Estimates, from a fitted model

Columns: ML-estimated Debye temperature [K]; ML-estimated bulk modulus [GPa]; ML-estimated shear modulus [GPa]; ML-estimated formation enthalpy [eV/atom]
Lu6O12Ta, 391 162 82 -3.75
Bi3GaZr2, 238 80 45.3 -0.51
Mo5P0.6B2.4, 504 288 143 -0.40
Ni0.85Ti0.3V1.7Se4 (C2/m), 274 84 38.6 -0.81
In12LaOs4, 237 94 49.1 -0.15
Co4Sn4Sr3, 245 63 32.0 -0.35
Ba0.712Au0.178Ir4P12, 390 165 89 -0.72
Bi6NiO10, 243 65 34.3 -1.22
Mo0.8Co0.2, 398 267 95 0.02
Fe0.6Cr0.4Se0.963, 220 47.7 25.1 -0.50
Cu2Ru3S (P4132, no. 213), 304 201 67 -0.05
Cu2HoSn2, 254 85 36.1 -0.42
Sr0.97Yb0.03Si3Au, 363 93 45.0 -0.39
AuNa2Pb, 153 30.4 11.5 -0.31
Cr3Fe2P8, 605 145 117 -0.48
LiSi3, 544 68 42.4 -0.08